Surrogate-model predictions

With ML-predicted HSE06, we obtain for a H interstitial paired with a Li interstitial ($\mathrm{H_{i}}$–$\mathrm{Li_{i}}$) in zincblende GaAs in F$\bar{4}$3m an association energy ($\mathrm{H_{i}}^{+}$ + $\mathrm{Li_{i}}^{+}$ ⇌ ($\mathrm{H_{i}}$-$\mathrm{Li_{i}}$)$^{2+}$, positive if bound) of -0.23 eV.
With surrogate HSE06, we obtain for C on the O site paired with a Li interstitial ($\mathrm{C_{O}}$–$\mathrm{Li_{i}}$) in α-quartz SiO$_2$ in P3$_2$21 an association energy (neutral pair from neutral constituents, positive if bound) of 4.11 eV.
Calculations on La on Al's site next to interstitial Cu in α-Al2O3 in R-3c with ML-predicted HSE06 yield an association energy ($\mathrm{La_{Al}}^{0}$ + $\mathrm{Cu_{i}}^{-}$ ⇌ ($\mathrm{La_{Al}}$-$\mathrm{Cu_{i}}$)$^{-}$, positive if bound) of 0.76 eV.
With surrogate HSE06, we obtain for Hf on Sn's site next to interstitial Cl in alpha-SnO in P4/nmm an association energy ($\mathrm{Hf_{Sn}}^{0}$ + $\mathrm{Cl_{i}}^{-}$ ⇌ ($\mathrm{Hf_{Sn}}$-$\mathrm{Cl_{i}}$)$^{-}$, positive if bound) of 0.34 eV.
With ML-HSE06, we obtain for C on the O site paired with Fe on the Ti site ($\mathrm{C_{O}}$–$\mathrm{Fe_{Ti}}$) in tetragonal SrTiO$_3$ an association energy ($\mathrm{C_{O}}^{+}$ + $\mathrm{Fe_{Ti}}^{-}$ ⇌ ($\mathrm{C_{O}}$-$\mathrm{Fe_{Ti}}$)$^{0}$, positive if bound) of 0.68 eV.
With surrogate HSE06, we obtain for Si on the Hf site paired with a C interstitial ($\mathrm{Si_{Hf}}$–$\mathrm{C_{i}}$) in baddeleyite-type HfO$_2$ an association energy ($\mathrm{Si_{Hf}}^{-}$ + $\mathrm{C_{i}}^{2-}$ ⇌ ($\mathrm{Si_{Hf}}$-$\mathrm{C_{i}}$)$^{3-}$, positive if bound) of 1.39 eV.
Calculations on a Fe interstitial paired with a Ni interstitial ($\mathrm{Fe_{i}}$–$\mathrm{Ni_{i}}$) in molybdenite (MoS$_2$) in P6$_3$/mmc with ML-estimated HSE06 yield an association energy ($\mathrm{Fe_{i}}^{0}$ + $\mathrm{Ni_{i}}^{0}$ ⇌ ($\mathrm{Fe_{i}}$-$\mathrm{Ni_{i}}$)$^{0}$, positive if bound) of 0.19 eV.
Calculations on Si on Ge's site next to interstitial Mn in diamond-cubic Ge in Fd-3m with ML-predicted HSE06 yield an association energy (Fermi level at the valence band maximum, positive if bound) of 0.04 eV.
With estimated HSE06, we obtain for Y on the Ga site paired with a Na interstitial ($\mathrm{Y_{Ga}}$–$\mathrm{Na_{i}}$) in monoclinic Ga$_2$O$_3$ an association energy ($\mathrm{Y_{Ga}}^{0}$ + $\mathrm{Na_{i}}^{+}$ ⇌ ($\mathrm{Y_{Ga}}$-$\mathrm{Na_{i}}$)$^{+}$, positive if bound) of 0.08 eV.
With estimated HSE06, we obtain for As on the N site paired with Zn on the Al site ($\mathrm{As_{N}}$–$\mathrm{Zn_{Al}}$) in w-AlN an association energy ($\mathrm{As_{N}}^{+}$ + $\mathrm{Zn_{Al}}^{-}$ ⇌ ($\mathrm{As_{N}}$-$\mathrm{Zn_{Al}}$)$^{0}$, positive if bound) of 1.29 eV.
With ML-HSE06, we obtain for Y on the B site paired with a Co interstitial ($\mathrm{Y_{B}}$–$\mathrm{Co_{i}}$) in c-BN an association energy (neutral pair from neutral constituents, positive if bound) of 0.87 eV.
With estimated HSE06, we obtain for interstitial Si paired with a vanadium interstitial in c-Si an association energy ($\mathrm{Si_{i}}^{0}$ + $\mathrm{vanadium_{i}}^{+}$ ⇌ ($\mathrm{Si_{i}}$-$\mathrm{vanadium_{i}}$)$^{+}$, positive if bound) of 2.25 eV.